Formula, Symmetry, Functional, Remark, Result
Ti3Pt5/AlGaN2(0001) interface, -, ML-r2SCAN with HSE06 band edges, this method failed a lab check, electron barrier 1.48 eV
HfC/β-Ga2O3(100) interface, -, ML-r2SCAN with HSE06 band edges, this method failed a lab check, electron barrier -0.02 eV
GdSi on 4H-SiC(0001), -, ML-r2SCAN with HSE06 band edges, this method failed a lab check; 4f levels left out, electron barrier 0.98 eV
junction between PbTiO3 and BaZrO3 on BaSnO3(001), -, an ML model of a dielectric-dependent hybrid + SOC, this method failed a lab check, hole barrier from the first layer into the second 1.30 eV
C22H28Ag2N4O10Se2, "P-1, no. 2", ML-r2SCAN+rVV10, -, hole mass 9.2 m_e
junction between AlP and In0.9375Ga0.0625As0.3125P0.6875 on In0.75Al0.25As(001), -, ML-HSE06 + SOC, this method failed a lab check, electron barrier from the first layer into the second -0.13 eV
TaC(100) contact to 1L-BiOI, -, ML-r2SCAN+rVV10, -, unrelaxed work of separation 0.48 J/m²
amorphous Te56Bi22Ge22 oxide, -, ML-r2SCAN with HSE06's shift, a learned potential made the glass; this method failed a lab check, estimated Tauc gap 3.73 eV
junction between β-(In0.25Ga0.75)2O3 and β-(Al0.75In0.25)2O3 on β-Al0.25Ga1.75O3(010), -, an ML model of a dielectric-dependent hybrid + SOC, this method failed a lab check, electron barrier from the first layer into the second 1.34 eV
amorphous Te80Ta14Ti6 oxide, -, ML-r2SCAN+rVV10, a learned potential made the glass, Young's modulus 53 GPa
Ni(001) on La2O3(0001) (A-type sesquioxide structure), -, ML-r2SCAN+rVV10 with HSE06 band edges, -, electron barrier 1.94 eV
Zr2PdC(010), "Cmcm, no. 63", ML-r2SCAN, -, surface energy 1.69 J/m2